Estimated by a model fitted to DFT

{"compound": "orthorhombic CaBr2 (110) deposited on hexagonal BeO (10-10)", "method": "ML-estimated r2SCAN+rVV10", "interfacial work of separation [J m⁻²]": 0.27}
{"compound": "P-31c Ti3O(0001) on Pm-3m HfRu(111)", "method": "ML-estimated r2SCAN+rVV10", "interfacial work of separation [J m⁻²]": 4.97}
{"compound": "tetragonal ZrAl3 (001) deposited on tetragonal Zr3Si (100)", "method": "ML-estimated r2SCAN+rVV10", "interfacial work of separation [J m⁻²]": 3.16}
{"compound": "cubic Fe (110) deposited on cubic Fe3O4 (110)", "method": "ML-estimated r2SCAN+rVV10", "interfacial work of separation [J m⁻²]": 3.12}
{"compound": "cubic YN (100) deposited on hexagonal CdS (10-10)", "method": "ML-estimated r2SCAN+rVV10", "interfacial work of separation [J m⁻²]": 0.9}
{"compound": "cubic CeO2 (110) deposited on tetragonal AgAuF4 (110)", "method": "ML-estimated r2SCAN+rVV10", "interfacial work of separation [J m⁻²]": 1.14}
{"compound": "P6322 BaAl2O4(0001) on C2/c CaGa4O7(20-1)", "method": "ML-estimated r2SCAN+rVV10", "interfacial work of separation [J m⁻²]": 1.85}
{"compound": "interface between Al (001) and fluorite-type CaF2 (111)", "method": "ML-estimated r2SCAN+rVV10", "remark": "this method failed a lab check: a work of adhesion's change between two substrates", "interfacial work of separation [J m⁻²]": 0.3}
{"compound": "hexagonal NbSe2 (0001) deposited on tetragonal GeO2 (110)", "method": "ML-estimated r2SCAN+rVV10", "remark": "this method failed a lab check: work of separation", "interfacial work of separation [J m⁻²]": 0.32}
{"compound": "fcc Pd (111) deposited on rhombohedral Fe2O3 (01-12)", "method": "ML-estimated r2SCAN+rVV10", "remark": "this method failed a lab check: work of separation", "interfacial work of separation [J m⁻²]": 1.8}
{"compound": "tetragonal Zr2Ni (110) deposited on bcc Cs (110)", "method": "ML-estimated r2SCAN+rVV10", "interfacial work of separation [J m⁻²]": 0.74}
{"compound": "B2 VTc (111) deposited on C15 YNi2 (100)", "method": "ML-estimated r2SCAN+rVV10", "interfacial work of separation [J m⁻²]": 3.93}
{"compound": "cubic RuAl (110) deposited on TaN (11-20) (P-6m2)", "method": "ML-estimated r2SCAN+rVV10", "interfacial work of separation [J m⁻²]": 3.98}
{"compound": "Pm-3m Ni3Si(100) on P4132 Ta3Al2C(100)", "method": "ML-estimated r2SCAN+rVV10", "interfacial work of separation [J m⁻²]": 5.13}
{"compound": "Pmmn RuB2(110) on Pm-3m PrCd(110)", "method": "ML-estimated r2SCAN+rVV10", "interfacial work of separation [J m⁻²]": 3.22}
{"compound": "P63/mmc Ti(10-11) on Pm-3n Nb3Ge(110)", "method": "ML-estimated r2SCAN+rVV10", "interfacial work of separation [J m⁻²]": 4.39}
{"compound": "tetragonal PdHg (111) deposited on FeB-type ZrGe (001)", "method": "ML-estimated r2SCAN+rVV10", "interfacial work of separation [J m⁻²]": 2.49}
{"compound": "P42/mnm IrO2(100) on Cmmm Ta5B6(010)", "method": "ML-estimated r2SCAN+rVV10", "interfacial work of separation [J m⁻²]": 4.08}
{"compound": "P-3m1 PdTe2(0001) on P4/nmm InBi(001)", "method": "ML-estimated r2SCAN+rVV10", "interfacial work of separation [J m⁻²]": 0.47}
{"compound": "tetragonal Ta5Si3 (101) deposited on rhombohedral Fe2O3 (01-12)", "method": "ML-estimated r2SCAN+rVV10", "remark": "this method failed a lab check: work of separation", "interfacial work of separation [J m⁻²]": 2.67}
{"compound": "trigonal AlPO4 (10-10) deposited on ferroelectric orthorhombic HfO2 (210)", "method": "ML-estimated r2SCAN+rVV10", "interfacial work of separation [J m⁻²]": 1.72}
{"compound": "B27-TiB (101) deposited on tetragonal NbPd3 (001)", "method": "ML-estimated r2SCAN+rVV10", "interfacial work of separation [J m⁻²]": 4.91}
{"compound": "rhombohedral Bi (01-12) deposited on orthorhombic CaTi2O4 (001)", "method": "ML-estimated r2SCAN+rVV10", "interfacial work of separation [J m⁻²]": 1.2}
{"compound": "interface between Tl (0001) and BaO-terminated cubic perovskite-type BaTiO3 (001)", "method": "ML-estimated r2SCAN+rVV10", "remark": "this method failed a lab check: a work of adhesion's change between two substrates", "interfacial work of separation [J m⁻²]": 0.42}